At the ML-DFT-r2SCAN level, Fe$_3$O$_8$Sr$_2$ (P-1, no. 2) shows an electron-polaron mass m$_{pol}$ of 4.03 m_0. At the ML-DFT-r2SCAN level, AlGaHgO$_4$ (C2, no. 5) shows an electron-polaron mass m$_{pol}$ of 0.48 m_0.